Task: estimate the ML-DFT-r2SCAN result for the (110) surface plane of orthorhombic PrPt [Cmcm].
Answer: work function 2.9 eV

Task: estimate the ML-DFT-r2SCAN result for orthorhombic Sr₄ZnAl₃ [Pmm2].
Answer: plasma frequency 2.9 eV